formula; functional; free energy of segregation to grain boundaries [eV]
Cr impurity in Ir at T = 400 K; ML-r2SCAN; -0.14
Tc impurity in Mo at T = 450 K; ML-r2SCAN; -0.42